Surrogate-model predictions

Q: What does estimated HSE06 give for Ge on Ti's site next to interstitial Cu in rutile TiO2 [P42/mnm]?
A: The association energy (Ge_Ti^0 + Cu_i^+ -> (Ge_Ti-Cu_i)^+, > 0 is attractive) is 0.1 eV.